Surrogate-model predictions

Fm-3m Pb(100) on Fd-3m LaNi2(110) was studied in ML-predicted r²SCAN+rVV10, where its ideal work of separation (W_sep) equals 1.85 J m-2.